Estimates, from a fitted model

For each compound: ML-estimated highest optical phonon frequency [cm⁻¹]; ML-estimated formation enthalpy [eV/atom]; ML-estimated Debye temperature [K]; ML-estimated thermal conductivity [W/(cm K)]; ML-estimated shear modulus [gigapascals]
hexagonal Ni₀.₈₃Co₁.₁₇P (P6̄2m, No. 189) 434 -0.56 460 0.0448 83
Ba₀.₆Ca₁.₄NF 514 -2.2 355 0.0167 35.9
Zr0.6Hf0.4S2 338 -1.8 250 0.057 25.5
Ni₃B₆P₂H₁₀S₁₀ 2638 -0.35 306 0.0301 15.0
CuH₄Sn₂(ClO₂)₂ 2838 -1.2 249 0.0128 13.7
TlCoS₃ 416 -0.39 219 0.0180 20.9
K₂SnBr₄ 157 -1.5 144 0.0053 7.1
Zr₆BBr₁₂ 488 -1.6 196 0.0134 16.5
monoclinic Nb₄AsSe₁₂ (C2/c, No. 15) 342 -0.69 211 0.0111 20.6
Hf₀.₉Zr₀.₁SiO₄ 1022 -3.6 622 0.102 111
In₈Ag₂Te₁₀S₃ 302 -0.43 166 0.0072 14.3
CdAl₁.₄₉₃₈Pr₀.₄₉₇₉Cr₀.₀₀₆₇Fe₀.₀₀₁₆O₄ 812 -2.9 441 0.0288 54
Zn3Fe6MoO14 730 -1.8 502 0.051 59
YbRu₂Si₂ 431 -0.8 313 0.174 68
Nb2O2Cl3 734 -2.1 280 0.0292 29.7
NaMgCO3F 1555 -2.5 546 0.0292 38.9
CrAsS4 468 -0.43 268 0.0376 19.8
B₂Ti₀.₅Zr₀.₅ 840 -1.1 1042 1.06 247
YMn2CuTe4 200 -0.76 190 0.0130 19.9
TbVTe4 257 -0.8 172 0.0246 17.7
TaGeAs 283 -0.46 390 0.095 96
monoclinic AgCo(SO₄)₂ (C2/m, No. 12) 1241 -1.3 371 0.0222 30.2
Ag2CoGeS4 387 -0.40 244 0.0076 20.4
CaH₂IBrO₃ 2161 -1.3 224 0.0115 13.9
Li₄SiS₄ 583 -1.4 406 0.0284 20.1
SrCd₅P₃HCO₁₆ 1742 -2.1 372 0.0147 33.8
Hg₀.₉Sn₀.₁Cl₂ 343 -0.8 116 0.00430 6.4
AlCoF2 565 -2.3 427 0.071 42.6
Ba₀.₂₉Sr₀.₇₁MoO₄ 896 -2.7 330 0.0301 31.9
ErFeTeBrCl₃ 339 -1.6 171 0.0091 11.3
Mg₂V₀.₁₁P₁.₈₉O₇ 1202 -2.8 672 0.0495 63
Rb₃VO₄ 857 -2.3 224 0.0110 11.8